# Properties predicted by machine learning for real and hypothetical materials (not first-principles results)

Crystal & Theory & Remark & Result \\
\hline
interface of AlAs1−xSbx (x = 0.6875) with In0.6875Al0.3125As0.125P0.875 on AlSb(001) & ML-HSE06 + SOC & this method failed a lab check & VBO (AlAs0.3125Sb0.6875 relative to In0.6875Al0.3125As0.125P0.875) 0.30 eV \\
interface of In0.125Ga0.875As0.625Sb0.375 with In0.9375Al0.0625As0.9375Sb0.0625 on GaSb(001) & ML-HSE06 + SOC & this method failed a lab check & VBO (In0.125Ga0.875As0.625Sb0.375 relative to In0.9375Al0.0625As0.9375Sb0.0625) 0.40 eV \\
interface of Al0.875Ga0.125As0.875P0.125 with ZnxMg1−xSe (x = 0.3125) on Zn0.5Mg0.5S(110) & ML-HSE06 + SOC & this method failed a lab check & VBO (Al0.875Ga0.125As0.875P0.125 relative to Zn0.3125Mg0.6875Se) 1.10 eV \\
interface of In0.9375Al0.0625As0.5P0.5 with GaSb on AlAs0.25Sb0.75(001) & ML-HSE06 + SOC & this method failed a lab check & VBO (In0.9375Al0.0625As0.5P0.5 relative to GaSb) -0.81 eV \\
InP/In0.5Al0.5As0.6875P0.3125 on InAs(001) & ML-HSE06 + SOC & this method failed a lab check & VBO (InP relative to In0.5Al0.5As0.6875P0.3125) -0.10 eV \\
interface of MgS with InxAl1−xAs (x = 0.4375) on GaAs(001) & ML-HSE06 + SOC & this method failed a lab check & VBO (MgS relative to In0.4375Al0.5625As) -2.42 eV \\
interface of InxGa1−xSb (x = 0.25) with InxAl1−xP (x = 0.75) on GaSb(110) & ML-HSE06 + SOC & this method failed a lab check & VBO (In0.25Ga0.75Sb relative to In0.75Al0.25P) 1.00 eV \\
interface of InxAl1−xSb (x = 0.875) with AlAs1−xSbx (x = 0.625) on InAs0.125P0.875(110) & ML-HSE06 + SOC & this method failed a lab check & VBO (In0.875Al0.125Sb relative to AlAs0.375Sb0.625) 1.03 eV \\
In0.1875Al0.8125P/Al0.6875Ga0.3125P on GaP(001) & ML-HSE06 + SOC & this method failed a lab check & VBO (In0.1875Al0.8125P relative to Al0.6875Ga0.3125P) 0.03 eV \\
AlP0.25Sb0.75/In0.625Al0.375P0.6875Sb0.3125 on InP(001) & ML-HSE06 + SOC & this method failed a lab check & VBO (AlP0.25Sb0.75 relative to In0.625Al0.375P0.6875Sb0.3125) 0.15 eV \\
interface of AlxGa1−xAs (x = 0.875) with AlxGa1−xAs (x = 0.6875) on In0.0625Ga0.9375As(001) & ML-HSE06 + SOC & this method failed a lab check & VBO (Al0.875Ga0.125As relative to Al0.6875Ga0.3125As) -0.12 eV \\
ZnSe/In0.0625Ga0.9375P0.3125Sb0.6875 on ZnSe(001) & ML-HSE06 + SOC & this method failed a lab check & VBO (ZnSe relative to In0.0625Ga0.9375P0.3125Sb0.6875) -1.69 eV \\
interface of Si1−xGex (x = 0.71875) with InxAl1−xP (x = 0.5) on Si(110) & ML-HSE06 + SOC & this method failed a lab check & VBO (Si0.28125Ge0.71875 relative to In0.5Al0.5P) 1.03 eV \\
InAs/Al0.125Ga0.875As0.0625Sb0.9375 on GaSb(110) & ML-HSE06 + SOC & this method failed a lab check & VBO (InAs relative to Al0.125Ga0.875As0.0625Sb0.9375) -0.53 eV \\
In0.3125Al0.6875P/AlAs on GaP(001) & ML-HSE06 + SOC & this method failed a lab check & VBO (In0.3125Al0.6875P relative to AlAs) -0.37 eV \\
interface of InxGa1−xAs (x = 0.375) with In0.9375Ga0.0625As0.1875P0.8125 on InP(001) & ML-HSE06 + SOC & this method failed a lab check & VBO (In0.375Ga0.625As relative to In0.9375Ga0.0625As0.1875P0.8125) 0.37 eV \\
interface of ZnS1−xTex (x = 0.875) with In0.375Al0.25Ga0.375P on GaAs(001) & ML-HSE06 + SOC & this method failed a lab check & VBO (ZnS0.125Te0.875 relative to In0.375Al0.25Ga0.375P) 0.78 eV \\
interface of ZnxCd1−xSe (x = 0.5) with GaAs1−xSbx (x = 0.75) on InP(001) & ML-HSE06 + SOC & this method failed a lab check & VBO (Zn0.5Cd0.5Se relative to GaAs0.25Sb0.75) -1.49 eV \\
In0.875Al0.125P/Zn0.75Cd0.25S0.4375Te0.5625 on InP(001) & ML-HSE06 + SOC & this method failed a lab check & VBO (In0.875Al0.125P relative to Zn0.75Cd0.25S0.4375Te0.5625) -0.14 eV \\
interface of Si1−xGex (x = 0.8125) with GaAs1−xSbx (x = 0.5625) on In0.625Ga0.375P(110) & ML-HSE06 + SOC & this method failed a lab check & VBO (Si0.1875Ge0.8125 relative to GaAs0.4375Sb0.5625) -0.13 eV \\
In0.125Al0.875As0.5P0.5/AlAs0.4375Sb0.5625 on In0.1875Al0.8125P(001) & ML-HSE06 + SOC & this method failed a lab check & VBO (In0.125Al0.875As0.5P0.5 relative to AlAs0.4375Sb0.5625) -1.08 eV \\
Al0.0625Ga0.9375As0.6875P0.3125/GaAs0.8125P0.1875 on In0.875Al0.125P(001) & ML-HSE06 + SOC & this method failed a lab check & VBO (Al0.0625Ga0.9375As0.6875P0.3125 relative to GaAs0.8125P0.1875) -0.06 eV \\
interface of GaAs1−xPx (x = 0.125) with In0.6875Al0.3125As0.875P0.125 on GaAs(001) & ML-HSE06 + SOC & this method failed a lab check & VBO (GaAs0.875P0.125 relative to In0.6875Al0.3125As0.875P0.125) -0.06 eV \\
interface of InxAl1−xSb (x = 0.1875) with InxAl1−xSb (x = 0.0625) on In0.125Al0.875Sb(001) & ML-HSE06 + SOC & this method failed a lab check & VBO (In0.1875Al0.8125Sb relative to In0.0625Al0.9375Sb) 0.05 eV \\